Calculated results with some random noise added

approximate HSE06 predicts that the Zr–Si complex (Zr_Hf–Si_Hf) in o-HfO2 in Pca2_1 has an E_b (energy cost of separating the pair) for (Si_Hf–Zr_Hf) (q = +1) from Si_Hf (q = +1) + Zr_Hf (q = 0) of 0.19 eV.